## Ba₅B₄O₁₀F₂ (C2/c, monoclinic)
ML-r2SCAN+SOC results
conduction spin splitting coefficient α: 0.0000 eV Å

## AuS₂O₆F₂ (P1̄, triclinic)
ML-r2SCAN+SOC results
conduction spin splitting coefficient α: 0.0000 eV Å

## Al₂GaScO₆ (C2/c, monoclinic)
ML-r2SCAN+SOC results
conduction spin splitting coefficient α: 0.0000 eV Å

## NpLi₂Na₃O₆ (C2/m, monoclinic)
ML-r2SCAN+SOC results
conduction spin splitting coefficient α: 0.0000 eV Å